Task: estimate the ML-HSE06 + spin-orbit coupling result for the Si0.34375Ge0.65625/Si interface, strained to AlAs0.75P0.25 (110) (remark: this method failed a lab check).
Answer: CBO (Si relative to Si0.34375Ge0.65625) -0.42 eV

Task: estimate the ML model of the study of a defect (r2SCAN, against HSE06's band edges) result for Mo on W's site in WO3 (space group Pbcm) (remark: further charges may be stable).
Answer: defect formation enthalpy at mid-gap EF under the growth conditions most favourable to the defect -0.20 eV